CaTeO4 (space group C2/c) / ML-HSE06 hybrid DFT / estimated E_g 3.9 eV
Zn2GeO4 (space group Pmn21) / ML-HSE06 hybrid DFT / high-frequency dielectric constant 3.2
Si1−xGex (x = 0.5)/Si1−xGex (x = 0.6875) interface, coherently strained to (001)-oriented Ge / ML-HSE06+SOC (remark: this method failed a lab check) / ΔE_v (first layer relative to the second layer) -0.1 eV
CaF2(111) [Fm-3m]/Sc2Si2O7(010) [C2/m], fit 3 / ML-r²SCAN+rVV10 (remark: this method failed a lab check) / work of separation 1.0 J/m²